Surrogate-model predictions

{"formula": "α-quartz SiO2", "sg": "P3221", "case": "Na in place of one Si atom next to an extra, interstitial K atom", "xc": "ML-HSE06", "complex binding energy, Na_Si(-1) + K_i(+1) → Na_Si–K_i(0) [eV]": 2.65}
{"formula": "ZnTe", "sg": "F-43m", "case": "complex of S at a site normally held by Te and Hf on the Zn sublattice at nearest-neighbour separation", "xc": "surrogate HSE06", "complex binding energy with E_F at the valence band's top [eV]": 0.11}
{"formula": "3C-SiC", "case": "As at a site normally held by C immediately neighbouring Pt on the C sublattice", "xc": "surrogate HSE06", "fixed-charge binding energy for As_C(+1) + Pt_C(+1) → As_C–Pt_C(+2) [eV]": -0.27}
{"formula": "hafnon, HfSiO4", "case": "C on Si's site next to Ti on Hf's site", "xc": "estimated HSE06", "binding energy (attraction positive) for C_Si(-2) + Ti_Hf(-2) → C_Si–Ti_Hf(-4) [eV]": -0.73}
{"formula": "monoclinic HfO2", "sg": "P21/c", "case": "In_Hf-Be_i pair", "xc": "ML-estimated HSE06", "energy lowering upon pairing, In_Hf(-1) + Be_i(0) → In_Hf–Be_i(-1) [eV]": 0.26}
{"formula": "α-quartz GeO2", "sg": "P3121", "case": "Ga on O's site next to W on Ge's site", "xc": "ML-estimated HSE06", "binding energy of the neutral pair [eV]": 2.27}
{"formula": "anatase TiO2", "sg": "I41/amd", "case": "substitutional B on the Ti site with one Li atom in an interstitial position as its nearest neighbour", "xc": "ML-estimated HSE06", "pair binding energy (B_Ti(-1) + Li_i(+1) → B_Ti–Li_i(0)) [eV]": 0.7}
{"formula": "bulk 2H-MoS2", "case": "1NN complex of a single Al atom replacing Mo with a single O atom replacing S", "xc": "ML-HSE06", "reaction energy gain for Al_Mo(-3) + O_S(0) → Al_Mo–O_S(-3) [eV]": 0.26}
{"formula": "monoclinic ZrO2", "sg": "P21/c", "case": "C on Zr's site next to interstitial H", "xc": "ML-predicted HSE06", "charge-conserving binding energy for C_Zr(-4) + H_i(-1) → C_Zr–H_i(-5) [eV]": 1.22}
{"formula": "rhombohedral LaAlO3", "case": "nearest-neighbor pair of the O vacancy and substitutional C on the O sublattice", "xc": "estimated HSE06", "binding energy associated with C_O(-2) + v_O(+2) → C_O–v_O(0) [eV]": 1.38}
{"formula": "bulk hexagonal BN", "case": "complex of Mg at a B site and interstitial Ni", "xc": "ML-HSE06", "stabilization energy of the pair in Mg_B(0) + Ni_i(+1) → Mg_B–Ni_i(+1) [eV]": 2.51}
{"formula": "rutile SnO2", "case": "one Mo atom in place of a host Sn atom adjacent to one Sb atom in place of a host Sn atom", "xc": "ML-HSE06", "binding energy (positive if they attract) (Fermi level at the valence band's top) [eV]": -0.67}
{"formula": "β-Ga2O3", "sg": "C2/m", "case": "Mg on Ga's site next to interstitial Be", "xc": "ML-estimated HSE06", "binding energy (positive if they attract) (between neutral defects) [eV]": 4.34}
{"formula": "wurtzite AlN", "case": "Li_Al-Sb_Al complex", "xc": "surrogate HSE06", "binding energy (positive if they attract) (Li_Al(-2) + Sb_Al(+2) → Li_Al–Sb_Al(0)) [eV]": 2.25}
{"formula": "germanium", "case": "nearest-neighbour pair of an extra Ge atom between lattice sites and the As_Ge substitutional defect", "xc": "ML-estimated HSE06", "binding energy with the Fermi level at the conduction band's bottom [eV]": 0.52}
{"formula": "Hf0.5Zr0.5O2 in hafnia's polar orthorhombic form, with Hf and Zr in alternate (001) planes", "case": "Mg on Zr's site next to Ta on Hf's site", "xc": "surrogate HSE06", "defect-pair binding energy for Mg_Zr(+1) + Ta_Hf(+1) → Mg_Zr–Ta_Hf(+2) [eV]": 0.16}
{"formula": "wurtzite GaN", "case": "Ca_Ga substitution paired with a C_i interstitial", "xc": "ML-estimated HSE06", "energy gain upon Ca_Ga(-1) + C_i(+2) → Ca_Ga–C_i(+1) [eV]": 1.62}
{"formula": "InGaZnO4", "sg": "P2/m", "case": "Ba replacing a Ga atom paired with a F interstitial, an ordered alloy", "xc": "estimated HSE06", "reaction energy gain for Ba_Ga(+1) + F_i(+1) → Ba_Ga–F_i(+2) [eV]": 0.75}
{"formula": "theta-Al2O3", "case": "Mg on Al's site next to Se on O's site", "xc": "ML-HSE06", "defect-pair binding energy for Mg_Al(-1) + Se_O(+1) → Mg_Al–Se_O(0) [eV]": 0.95}
{"formula": "zinc-blende ZnS", "case": "Al replacing a Zn atom next to a Mn interstitial", "xc": "estimated HSE06", "binding energy with the Fermi level at mid-gap [eV]": -0.34}
{"formula": "rock-salt MgO", "case": "first-neighbour pair formed by a vacancy on the Mg sublattice and a vacancy on the Mg sublattice", "xc": "estimated HSE06", "binding energy (positive if they attract) (Fermi level at mid-gap) [eV]": -1.57}
{"formula": "SiGe, ordered as zinc blende (the real alloy is random)", "case": "nearest-neighbour configuration of a single Be atom replacing Ge and the H interstitial", "xc": "ML-estimated HSE06", "binding energy (positive if they attract) (Be_Ge(-2) + H_i(+1) → Be_Ge–H_i(-1)) [eV]": 1.28}
{"formula": "silicon", "case": "nearest-neighbor pair of a cobalt interstitial and chlorine in place of one silicon atom", "xc": "ML-estimated HSE06", "energy gain upon Cl_Si(0) + Co_i(+1) → Cl_Si–Co_i(+1) [eV]": 0.97}
{"formula": "beta-Si3N4", "case": "nearest-neighbour configuration of Se on the N sublattice and interstitial Mn", "xc": "ML-predicted HSE06", "binding energy in the neutral charge state [eV]": 1.13}